Within ML-r2SCAN+rVV10, amorphous silicon phosphorus oxynitride (Si0.82P0.18O1.68N0.273) (remark: a learned potential made the glass) is found to have a density (d) of 2.38 g/cm3. Within ML-r2SCAN+rVV10, amorphous Ge0.49Te0.39Se0.12 (remark: a learned potential made the glass) is found to have a density (d) of 5.37 g/cm3. amorphous Zr0.66Si0.24Y0.1O1.95 was studied in ML-r2SCAN+rVV10 (remark: a learned potential made the glass), where its density (d) equals 4.73 g/cm3. amorphous La0.37Hf0.24Ti0.22Sc0.17O1.73 was studied in ML-r2SCAN+rVV10 (remark: a learned potential made the glass), where its density (d) equals 6.23 g/cm3. Within ML-r2SCAN+rVV10, amorphous silicon strontium boron oxynitride (Si0.75Sr0.18B0.07O1.169N0.411) (remark: a learned potential made the glass) is found to have a density (d) of 2.89 g/cm3. amorphous Si80Ti12B8 oxide was studied in ML-r2SCAN+rVV10 (remark: a learned potential made the glass), where its density (d) equals 2.29 g/cm3. amorphous aluminum boron oxynitride (Al0.88B0.12O0.586N0.61) was studied in ML-r2SCAN+rVV10 (remark: a learned potential made the glass), where its density (d) equals 2.99 g/cm3. amorphous aluminum silicon yttrium boron oxynitride (Al0.5Si0.28Y0.12B0.1O0.419N0.814) was studied in ML-r2SCAN+rVV10 (remark: a learned potential made the glass), where its density (d) equals 3.32 g/cm3. Zr0.78W0.19Ir0.03 glass was studied in ML-r²SCAN (remark: a learned potential made the glass), where its density (d) equals 8.64 g/cm3. amorphous Hf0.77Al0.12P0.11O2 was studied in ML-r2SCAN+rVV10 (remark: a learned potential made the glass), where its density (d) equals 7.98 g/cm3. amorphous Si0.52Zr0.19Zn0.17Ti0.12O1.83 was studied in ML-r2SCAN+rVV10 (remark: a learned potential made the glass), where its density (d) equals 3.42 g/cm3. amorphous Nb48P23Zr24Si5 was studied in ML-r²SCAN (remark: a learned potential made the glass), where its density (d) equals 6.89 g/cm3. amorphous Zr50Sr33Y13Al4 oxide was studied in ML-r2SCAN+rVV10 (remark: a learned potential made the glass), where its density (d) equals 4.92 g/cm3. Within ML-r2SCAN+rVV10, amorphous Ga79Al16Sn5 oxide (remark: a learned potential made the glass) is found to have a density (d) of 5.06 g/cm3. amorphous Nb52Bi30Si18 oxide was studied in ML-r2SCAN+rVV10 (remark: a learned potential made the glass), where its density (d) equals 5.30 g/cm3. amorphous As50Se41Te9 was studied in ML-r2SCAN+rVV10 (remark: a learned potential made the glass), where its density (d) equals 4.62 g/cm3. Within ML-r²SCAN, amorphous Fe68Ni18B14 (remark: a learned potential made the glass) is found to have a density (d) of 7.66 g/cm3. amorphous W0.55B0.2P0.16Si0.09 was studied in ML-r²SCAN (remark: a learned potential made the glass), where its density (d) equals 13.56 g/cm3. Within ML-r2SCAN+rVV10, amorphous S0.58Te0.25Nb0.17 (remark: a learned potential made the glass) is found to have a density (d) of 3.89 g/cm3. amorphous Si46In45La9 oxynitride with 60% N was studied in ML-r2SCAN+rVV10 (remark: a learned potential made the glass), where its density (d) equals 5.19 g/cm3. Within ML-r2SCAN+rVV10, amorphous SiGeOx (Si:Ge = 88:12) (remark: a learned potential made the glass) is found to have a density (d) of 2.40 g/cm3. amorphous Te0.65Sb0.24Ge0.11 was studied in ML-r2SCAN+rVV10 (remark: a learned potential made the glass), where its density (d) equals 5.75 g/cm3. amorphous Al49La32Ba19 oxide was studied in ML-r2SCAN+rVV10 (remark: a learned potential made the glass), where its density (d) equals 4.75 g/cm3. Within ML-r²SCAN, amorphous Si0.83Y0.11Fe0.06 (remark: a learned potential made the glass) is found to have a density (d) of 4.00 g/cm3.